Estimates, from a fitted model

Columns: ML-estimated second-order elastic constant C44 [GPa]; ML-estimated highest optical mode frequency [wavenumbers]; ML-estimated Debye temperature [K]; ML-estimated average volume per atom [Å^3]
Ni0.1Au0.9: 44.3 160 170 16.33
Nb8Ga2Pd: 71 280 350 17.21
TbCoIn5 (P4/mmm): 37.4 210 260 22.0
Cs4HgSe2I14: 7.6 200 100 43.0
MgSi2: 30.8 410 460 20.1
GaCO3: 44.2 1500 560 9.70
AlSe (P-6m2): 8.9 450 240 24.4
K2Mn3Yb2MgO11: 55 730 450 11.96
ReNi2B2C: 118 920 470 9.07
AsAuO4 (P3121): 17.4 880 200 14.97
Ca3MgNb2O9: 84 820 560 11.96
CuFe0.96Mn0.04O2: 27.0 680 420 11.36
EuTi0.96Nb0.04O3: 108 590 530 12.00
Mn2.43Co0.47Ca0.12Al0.792Ga1.188Si3O12: 77 1000 640 10.47
K2LiInCl6: 10.9 330 230 25.4
PbMg0.49Nb0.51O3: 72 800 340 12.96
Ce3TaBr3O6: 36.6 660 290 17.54
AlNi0.66Cu0.34: 107 350 480 12.39
MoNbNi: 85 310 400 14.68
Cd2Si: 33.2 210 270 21.9
Nb2Rh: 52 260 310 16.39
NaYFe3F13: 26.7 680 380 13.35
Nb0.77Mo0.23: 30.1 240 300 17.32
KInF4: 16.3 510 290 15.87
ordered K0.5Rb0.5Br: 4.41 120 150 38.7
Gd2Hf2O5S2: 71 630 380 15.93
Tb6Zr6SiO23: 87 840 510 12.72
FeCuSi2O6: 61 1000 540 10.61
Tb2Ti2Se7: 28.7 280 240 22.6
Gd0.19Ce0.81Ni3: 45.2 290 290 14.66
Pb3FeNb2O9 (Pm-3m): 50 760 330 13.32